Machine-learning estimates, not calculations

{"formula": "bulk 2H-WSe2", "case": "Ca on W's site next to Ti on W's site", "xc": "surrogate HSE06", "binding energy (positive if they attract) (between neutral defects) [eV]": 0.86}
{"formula": "rock-salt MgO", "case": "nearest-neighbor pair of a Li_i interstitial and a B atom occupying a Mg site", "xc": "surrogate HSE06", "fixed-charge binding energy for B_Mg(0) + Li_i(+1) → B_Mg–Li_i(+1) [eV]": 0.81}
{"formula": "diamond", "case": "substitutional N on the C site and an extra Li atom between lattice sites on neighbouring sites", "xc": "estimated HSE06", "neutral-state association energy [eV]": 3.65}
{"formula": "4H-silicon carbide", "sg": "P63mc, No. 186", "case": "vanadium interstitial adjacent to an aluminum-for-carbon substitution", "xc": "ML-predicted HSE06", "E_bind (> 0 is attractive) for Al_C (q = 0) + vanadium_i (q = +2) -> (Al_C-vanadium_i) (q = +2) [eV]": 1.9}
{"formula": "monoclinic HfO2", "case": "Cu_i defect in the first coordination shell of interstitial Cu", "xc": "ML-HSE06", "binding energy for all-neutral constituents [eV]": 1.31}
{"formula": "quartz-type GeO2", "case": "F_O-La_Ge complex", "xc": "estimated HSE06", "binding energy for E_F pinned at the conduction band's bottom [eV]": 0.45}
{"formula": "HfZrO4", "sg": "Pc", "case": "Ta_Zr substitution beside nitrogen replacing an oxygen atom, an ordered alloy", "xc": "ML-estimated HSE06", "energy gain upon N_O(+5) + Ta_Zr(+1) → N_O–Ta_Zr(+6) [eV]": -0.5}
{"formula": "wurtzite ZnO", "case": "nearest-neighbor pair of a P_O substitution and silver replacing a zinc atom", "xc": "ML-estimated HSE06", "complex binding energy with E_F at mid-gap [eV]": 1.16}
{"formula": "alpha-quartz SiO2", "case": "C_i interstitial beside substitutional carbon on the oxygen sublattice", "xc": "surrogate HSE06", "binding energy (Fermi level at the conduction band's bottom) [eV]": -1.51}
{"formula": "ZnTe", "sg": "F-43m", "case": "complex of carbon replacing a tellurium atom and hafnium substituting for zinc", "xc": "ML-estimated HSE06", "equilibrium binding energy at mid-gap [eV]": 1.67}
{"formula": "β-Si3N4", "sg": "P63/m", "case": "nearest-neighbour configuration of S occupying one N site and Al at a site normally held by Si", "xc": "surrogate HSE06", "pair binding energy for a Fermi level at mid-gap [eV]": 0.86}
{"formula": "sinoite (Si2N2O)", "case": "B_Si-Ca_Si complex", "xc": "surrogate HSE06", "binding energy (positive if they attract) (Fermi level at the valence band's top) [eV]": 1.38}
{"formula": "zinc-blende SiGe", "case": "O on Si's site next to interstitial H, an ordered alloy", "xc": "ML-estimated HSE06", "neutral complex dissociation energy [eV]": 1.86}
{"formula": "zinc-blende GaAs", "sg": "F-43m", "case": "substitutional Ni on the Ga site paired with the Ga monovacancy at nearest-neighbour distance", "xc": "surrogate HSE06", "binding energy (Fermi level at mid-gap) [eV]": -0.16}
{"formula": "monoclinic ZrO2", "sg": "P21/c", "case": "Lu on Zr's site next to interstitial F", "xc": "ML-predicted HSE06", "binding energy (positive if they attract) (Lu_Zr(-1) + F_i(0) → Lu_Zr–F_i(-1)) [eV]": 0.36}
{"formula": "bixbyite In2O3", "sg": "Ia-3", "case": "Ba on In's site next to interstitial Ni", "xc": "surrogate HSE06", "binding energy for Ba_In(-1) + Ni_i(+2) → Ba_In–Ni_i(+1) [eV]": 1.07}
{"formula": "β-Ga2O3", "case": "first-neighbour pair formed by Ta occupying one Ga site and a vacant O site", "xc": "ML-HSE06", "binding energy (positive if they attract) (Ta_Ga(+2) + v_O(0) → Ta_Ga–v_O(+2)) [eV]": -0.29}
{"formula": "wurtzite AlN", "sg": "P63mc", "case": "As on N's site next to interstitial Be", "xc": "estimated HSE06", "E_B (neutral) [eV]": 0.46}
{"formula": "silicon", "case": "complex of the Si vacancy and an extra, interstitial N atom", "xc": "estimated HSE06", "binding energy for all-neutral constituents [eV]": 2.83}
{"formula": "diamond-cubic Ge", "sg": "Fd-3m", "case": "P at a site normally held by Ge paired with S on the Ge sublattice at nearest-neighbour distance", "xc": "surrogate HSE06", "binding energy of the +1 complex [eV]": 0.92}
{"formula": "anatase (TiO2)", "case": "Al on Ti's site next to Zr on Ti's site", "xc": "ML-predicted HSE06", "binding energy when E_F lies at the conduction band's bottom [eV]": -0.01}
{"formula": "zircon, ZrSiO4", "case": "Al_Si substitution paired with Ba at a Zr site", "xc": "estimated HSE06", "E_B (neutral) [eV]": 0.55}
{"formula": "crystalline InGaZnO4, with Ga and Zn ordered in rows", "case": "nearest-neighbor pair of a H atom at an interstitial site and a Ga atom occupying a Zn site", "xc": "surrogate HSE06", "pair binding energy at total charge +2 [eV]": -0.49}
{"formula": "wurtzite GaN", "case": "Li on the Ga sublattice immediately neighbouring a vacancy on the Ga sublattice", "xc": "surrogate HSE06", "binding energy evaluated at the conduction band's bottom [eV]": -2.25}